# Approximate values from a learned model for possibly hypothetical materials

BaSr2Al2As4 [C2/m]; ML-r²SCAN+rVV10; rigidity modulus: 26.5 GPa